Estimated by a model fitted to DFT

cubic LaB$_{6}$(111) with a hexagonal TaS$_{2}$(0001) overlayer; ML-r2SCAN+rVV10; work of interfacial separation: 1.1 J/m2
Cmcm CaAg(111) on Pbcn W2C(111); ML-r2SCAN+rVV10; work of interfacial separation: 2.6 J/m2
trigonal Ge$_{2}$As$_{2}$Te$_{5}$(0001) with a cubic InP(111)A overlayer; ML-r2SCAN+rVV10; work of interfacial separation: 0.4 J/m2
Im-3m Fe(110) on Fd-3m Si(100); ML-r2SCAN+rVV10 (remark: this method failed a lab check: work of separation); work of interfacial separation: 3.4 J/m2
tetragonal Ca$_{4}$Sb$_{2}$O(001) with a tetragonal CuAu(001) overlayer; ML-r2SCAN+rVV10 (remark: this method failed a lab check: work of separation); work of interfacial separation: 1.7 J/m2
Fd-3m LaNi2(111) on P63/mcm Sc5Si3(0001); ML-r2SCAN+rVV10; work of interfacial separation: 2.4 J/m2
tetragonal CuInSe$_{2}$(110) with a fcc Ag(110) overlayer; ML-r2SCAN+rVV10 (remark: this method failed a lab check: work of separation); work of interfacial separation: 1.1 J/m2
β-Zr$_{2}$N$_{2}$S(0001) with a cubic Rb$_{2}$SnCl$_{6}$(111) overlayer; ML-r2SCAN+rVV10; work of interfacial separation: 0.4 J/m2
I4/mmm SrGa4(101) on R-3m GeSb2Te4(0001); ML-r2SCAN+rVV10 (remark: this method failed a lab check: work of separation); work of interfacial separation: 0.8 J/m2
tetragonal InGaSb$_{2}$(100) [zincblende (110)] with a Td-TaIrTe$_{4}$(001) overlayer; ML-r2SCAN+rVV10 (remark: this method failed a lab check: work of separation); work of interfacial separation: 0.3 J/m2
cubic TmAu(110) with an orthorhombic Nb$_{2}$C(100) overlayer; ML-r2SCAN+rVV10; work of interfacial separation: 3.2 J/m2
cubic YB$_{6}$(110) with an orthorhombic CoB(210) overlayer; ML-r2SCAN+rVV10; work of interfacial separation: 3.3 J/m2